Surrogate-model predictions

| Compound | Symmetry | Case | Method | Result |
|---|---|---|---|---|
| HfO2 | Pca21 | interstitial K paired with a Ni_i interstitial | surrogate HSE06 | E_B (neutral) 0.84 eV |
| 4H-SiC | - | nearest-neighbor pair of Be on the Si site and Ag in place of one Si atom | estimated HSE06 | neutral complex dissociation energy 0.99 eV |
| beta-Ga2O3 | - | W_Ga-H_i complex | ML-predicted HSE06 | neutral complex dissociation energy 0.11 eV |
| diamond cubic Si | - | Cr_i defect immediately neighbouring the P-on-Si substitution | ML-HSE06 | neutral complex dissociation energy 0.16 eV |
| bixbyite In2O3 | Ia-3 | Lu_In-V_O pair | surrogate HSE06 | binding energy with pair and constituents neutral -0.23 eV |
| HfZrO4 | Pc | In_Zr-Na_Hf pair, an ordered alloy | estimated HSE06 | binding energy (positive if they attract) (In_Zr(-1) + Na_Hf(-1) → In_Zr–Na_Hf(-2)) 0.22 eV |